Surrogate-model predictions

compound & functional & work per unit area to separate the interface into two free surfaces [J/m²] \\
\hline
ZrNi$_{3}$(0001) (P6$_{3}$/mmc) on top of SrPd$_{5}$(0001) (P6/mmm) & ML-r2SCAN+rVV10 & 4.24 \\